In place of calculations or measurements, all entries below give a machine-learned model's estimate of what the named method would yield. Some random noise has been added.

Our ML-estimated HSE estimate of the complex binding energy (positive if bound) for neutral defects for the complex formed by substitutional P on the O site and substitutional Se on the O site (PO–SeO) in wurtzite BeO is 1.89 eV.
With ML-estimated HSE, the binding energy (positive if they attract) (between neutral defects) for a vacancy of N next to Cr on B's site in h-BN (P63/mmc) is 3.2 eV.
Note that the ML-estimated HSE E_bind (neutral defects, positive means attraction) for the Au_Si–As_C center in 4H-SiC (P6_3mc) is about 3.03 eV.
Applied to W on Ge's site next to interstitial Mn in diamond-cubic Ge (Fd-3m), ML-estimated HSE gives the binding energy (positive if they attract) (between neutral defects) as 2.5 eV.
System: the Ru_i–Al_i pair in HfO2 (Pca2_1); functional: ML-estimated HSE; pairing energy for neutral pair from neutral constituents (> 0 is attractive): 0.4 eV.
In ML-estimated r²SCAN+rVV10, the separation energy per unit area (after relaxation, impurity kept on the side that minimizes the energy) associated with Pt(111)/VN(001) with 9.8 N atoms per square nanometre between film and substrate (remark: this method has passed no lab check, and failed one on pairs that react) is about 1.26 J m⁻².
Method: ML-estimated HSE; property: complex binding energy (neutral pair from neutral constituents, energy released on pairing); structure: an oxygen interstitial defect paired with carbon on a lattice site in diamond-cubic Ge; value: about 0.68 eV.
The table lists the ML-estimated r²SCAN segregation energy per atom (most stable interface position minus a position inside the semiconductor) for Cr at an interstitial site sitting between the amorphous Ta0.6Si0.4O2.3 film and the Si(001) surface (remark: an idealized interface; a learned potential made the glass) as 0.2 eV.
According to ML-estimated HSE, the binding energy Eb (isolated defects minus complex) for neutral pair from neutral constituents for interstitial Ag next to interstitial F in MgO (Fm-3m) equals 5.7 eV.
We report the ML-estimated r²SCAN dopant segregation energy (positive if the dopant prefers the semiconductor interior to every interface site) for substitutional Be at the interface that SiGe(110) forms with ErSb (remark: an idealized interface) as about -0.68 eV.
If ML-estimated r²SCAN is used for Ag(111) bonded to MoSi2(001) with a sheet density of 7.6e14 N atoms per cm² in between (remark: not checked against measurements), the resulting relaxed work of separation (cost per unit area of detaching the film, with the impurity on the more favourable face) is 1.2 J m⁻².
